Machine-learning estimates, not calculations

formula  symmetry  case  method  remark  result
bixbyite scandium oxide  -  Ta hopping between interstitial positions, 5+ charge state  ML-predicted HSE06  -  migration barrier 2.39 eV
wurtzite gallium nitride  P6₃mc  complex of substitutional In on the Ga site and substitutional Zr on the Ga site  estimated HSE06  -  Eb (energy cost of separating the pair) for (In_Ga-Zr_Ga)• formed from In_Ga× + Zr_Ga• 0.02 eV
CuAu-I ordered In₀.₅Ga₀.₅As  -  complex of substitutional Cu on the In site and substitutional Re on the In site, ordered alloy phase  surrogate HSE06  -  Eb (energy cost of separating the pair) for (Cu_In-Re_In)′ formed from Cu_In′′ + Re_In• 0.55 eV
molybdenite (molybdenum disulfide)  P6₃/mmc  complex of substitutional In on the Mo site and substitutional Se on the S site  estimated HSE06  -  Eb (energy cost of separating the pair) for (In_Mo-Se_S)′′ formed from In_Mo′′ + Se_S× -0.04 eV
rutile titanium dioxide  -  complex of Li at an interstitial site and a native Ti interstitial  ML-predicted HSE06  shallow levels aren't counted  (2+/1+) thermodynamic transition level above the valence band edge 3.21 eV
zincblende Si₀.₅Ge₀.₅  F-43m  complex of substitutional Be on the Ge site and substitutional Sn on the Ge site, ordered alloy phase  ML-estimated HSE06  -  Eb (energy cost of separating the pair) for Fermi energy at the valence band edge 0.04 eV
diamond-cubic carbon  -  C-vacancy-assisted migration of C-site Cd, neutral charge state  ML-HSE06  -  migration barrier 8.76 eV
4H-silicon carbide  P6₃mc  complex of substitutional Pt on the C site and F at an interstitial site  ML-estimated HSE06  shallow levels aren't counted  (1+/0) thermodynamic transition level above the valence band edge 1.24 eV